Surrogate-model predictions

According to ML-HSE06, a pair made of substitutional Nb on the Ge site and substitutional N on the O site in argutite (germanium dioxide) has a pair binding energy (positive = bound) for N_O^{0} + Nb_Ge^{+1} → (N_O–Nb_Ge)^{+1} of -0.16 eV.